# Neural-network predictions for materials that may not exist (not simulated directly)

ML-r2SCAN predicts that the (111) surface plane of RbGa2Ge2 (space group I4/mmm, #139) has a work function Φ of 3.23 eV.